glassy 35Ta2O5-31.7La2O3-33.3TiO2 (mol%) by ML-r2SCAN+rVV10 (remark: a learned potential made the glass) → formation energy per atom -3.42 eV/atom
MgMnGeO4 (Pc) by ML-r2SCAN+U → predicted band gap Eg 2.23 eV
Ag (Fm-3m), platinum dissolved at low concentration by ML-r2SCAN → heat of solution ΔH_sol from the pure element -0.01 eV
a-Hf0.7Zn0.3O1.7/Si by ML-r2SCAN with hybrid band edges, after melting in r2SCAN (remark: this method failed a lab check) → conduction band discontinuity ΔEc (positive if higher in Hf0.7Zn0.3O1.7) 1.21 eV
amorphous Si15Ga7Se59Te19 by ML-r2SCAN+D3 (remark: a learned potential made the glass) → formation energy per atom -0.24 eV/atom
RaSr3CaEu3F16 (P2_1/c) by ML-r2SCAN → predicted band gap Eg 0.68 eV
KNaLiAs(110) surface (Pmn2_1) by an ML model of the study of adsorption in HSE06+D4 (starting from r2SCAN's structures) → hydrogen adsorption energy E_ads at the HSE06-D4 level 0.15 eV
TiPoO4 (Fdd2) by ML-HSE06 → formation energy per atom -2.03 eV/atom
La2InAlO6 (P21/c), (110) surface by ML-r2SCAN+U → γ_surf 1.38 J/m²
Ga2Te5 (101)/GeF2 (011) interface by ML-r2SCAN+rVV10 (remark: this method failed a lab check) → work of separation W_sep 0.34 J/m²
La3Ir2Al2N3 (I4/mmm) by ML-PBEsol → predicted band gap Eg 0.00 eV
monolayer MoTe2 on Sb(0001) by ML-r2SCAN+rVV10 → energy per unit area to separate the interface into unrelaxed slabs 0.27 J/m²
Ga3BiSe3S3 (I-4) by ML-r2SCAN+rVV10, without spin-orbit coupling, over all directions → me* 0.87 m_0
glassy 61Ta2O5-39Y2O3 (mol%) by ML-r2SCAN+rVV10 (remark: a learned potential made the glass) → volumetric mass density 7.12 g/cm³
tetragonal Lu2Ge2O7 by ML-r2SCAN → mh* 13.3 m_0
glassy Ge18Sb9Te3Se70 by ML-r2SCAN with HSE06's shift (remark: a learned potential made the glass; this method failed a lab check) → predicted Tauc-plot optical bandgap 1.57 eV
glassy 70.1SiO2-26La2O3-3.9Y2O3 (mol%) by ML-HSE06 (remark: a learned potential made the glass) → predicted Eg including tail states 5.77 eV
Ca4In2Si2O11 (C2/c), absolute temperature 300 K by ML-r2SCAN → isotope-pure lattice thermal conductivity (LTC) 1.58 W m⁻¹ K⁻¹
SrCaZnF6 (P1) by ML-r2SCAN → me* 0.60 m_0
AgAlGeS4 (I-4) by ML-r2SCAN → me* 0.74 m_0
BaPdRuO6(2-1-12) surface (P312) by ML-r2SCAN → work function 5.54 eV
Ca5Al5Te2N5O3 (Pna2_1) by ML-r2SCAN → directionally averaged lattice thermal conductivity κl at room temperature for a monoisotopic composition (Peierls–Boltzmann equation, r2SCAN) 2.93 W m⁻¹ K⁻¹
SrRhPdGa2 (P4/nmm) by ML-r2SCAN → unscreened plasma frequency 4.31 eV
Hf3ScMn6Ni5B8 (Pmm2) by ML-PBEsol → intrinsic resistivity at 300 K 80 uOhm cm
Gd2MgSnO6 (P2_1/c) by ML-r2SCAN, with HSE06's ε∞ → static dielectric constant ε0 18.0
glassy 56.5SiO2-13Al2O3-21.5SrO-9MgO (mol%) by ML-r2SCAN (remark: a learned potential made the glass) → predicted Eg including tail states 4.39 eV
RbMg2(SeO3)2(OH) (Pmma) by ML-HSE06 → predicted band gap Eg 6.01 eV
Sr3GeO (Pnma), Al on Ge's site by ML-HSE06 (remark: further charges may be stable) → charge-state transition level (0/−) referenced to the VBM 0.26 eV
TaNi2 on GaSb(001) by ML-r2SCAN → interfacial energy γ 0.90 J/m²
Si3Co/a-ZrO2 interface by ML-r2SCAN (remark: a learned potential made the glass) → work per unit area to separate the interface without relaxation 1.77 J/m²
NiCrTeO6 (P2_12_12) by ML-r2SCAN+U+rVV10 → formation energy per atom -1.42 eV/atom
Si-terminated La2SiO5 (010) (X1 oxyorthosilicate structure)/Au (111) interface by ML-r2SCAN+rVV10 (remark: this method failed a lab check) → work of separation W_sep 0.66 J/m²